## RbYGeS4 [P2_1/m, #11]
ML-DFT-r2SCAN results
bulk modulus: 24 GPa

## As2SeS2 [R-3m, #166]
ML-r²SCAN+rVV10 results
predicted band gap: 0.8 eV

## titanium copper silicide (TiCuSi) [P6_3mc, #186]
ML-DFT-r2SCAN results
predicted band gap: 0.0 eV

## R-3m Pt3Te4(0001) on P-3m1 SnS2(0001)
ML-r²SCAN+rVV10 with HSE06 band edges results
remark: this method failed a lab check
electron barrier: 0.2 eV

## mercury gallium oxide (HgGa15O24) [P1, #1]
ML-DFT-r2SCAN results
shear modulus: 79 GPa

## intermetallic Ca2Pt(0001) surface [P-3m1, #164]
an ML model of the study of adsorption in HSE06 (starting from r²SCAN's structures) results
adsorption energy of C by HSE06: 3.8 eV

## intermetallic Sc2Os3Ir [P6_3/mmc, #194]
ML-DFT-r2SCAN results
plasma frequency: 3.5 eV

## zinc strontium bismuth oxide (Zn2SrBiO6) [P2_1/c, #14]
ML-DFT-r2SCAN results
plasma frequency: 0.9 eV

## MgSb2O6 (001)/CaMoO4 (001) interface
ML-r²SCAN+rVV10 results
remark: this method failed a lab check
work of separation: 1.5 J/m²

## lead copper uranium sulfide (Pb2CuUS5) [Cmc2_1, #36]
ML-DFT-r2SCAN results
electron effective mass: 11 m_e

## amorphous 57.5Bi2O3·42.5PbO
ML-r²SCAN+rVV10 results
remark: a learned potential made the glass
formation energy: -1.2 eV/atom

## Ba2AsBr [Fd-3m, #227], temperature: 300
ML-r²SCAN+rVV10 results
mean lattice thermal conductivity with one isotope of each element at 300 K by the Boltzmann equation in r2SCAN: 1.4 W/(m K)

## amorphous 80.2HfO2·18Al2O3·1.8B2O3
ML-r²SCAN with HSE06's shift results
remark: a learned potential made the glass; this method failed a lab check
predicted Tauc gap: 5.6 eV

## CN [R-3m, #166], neutral vacant N site, N-rich
ML-DFT-r2SCAN results
formation energy: 3.5 eV

## sodium thorium arsenide (Na2ThAs2) [P-3m1, #164], at 300 K
ML-r²SCAN+rVV10 results
isotopically pure lattice thermal conductivity: 4 W/(m K)

## Rb2TeOF4(010) surface [Cmcm, #63]
ML-r²SCAN+rVV10 results
ionization potential: 5.9 eV

## titanium tin oxide (TiSnO3) [R-3, #148], H interstitial
an ML model of the study of a defect (r²SCAN+rVV10, against HSE06's band edges) results
remark: further charges may be stable
defect's formation energy in mid-gap, under the growth that favours it: 1.2 eV

## yttrium palladium silicide (Y3PdSi11) [P4/mmm, #123]
ML-DFT-r2SCAN results
plasma frequency: 4.0 eV

## BaSrCu4Ta4O16 [I-42d]
ML-DFT-r2SCAN results
predicted band gap: 1.2 eV

## Li2Ru2Ge2B [Cmcm, #63]
ML-DFT-r2SCAN results
shear modulus: 61 GPa

## strontium barium hydride (Sr2BaH6) [P-3m1, #164], (01-11) face, from the bulk band edges
ML-DFT-HSE06 results
ionization potential: 4.5 eV

## hafnium zinc nitride (Hf4ZnN2) [Cmcm, #63], (130) face
ML-DFT-r2SCAN results
work function: 3.7 eV

## lanthanum iron silver antimonide (La2Fe4AgSb3) [P-4m2, #115]
ML-DFT-r2SCAN results
predicted band gap: 0.0 eV

## sodium molybdenum oxide (Na6Mo10O33) [P-1, #2]
ML-DFT-r2SCAN results
electron effective mass: 13 m_e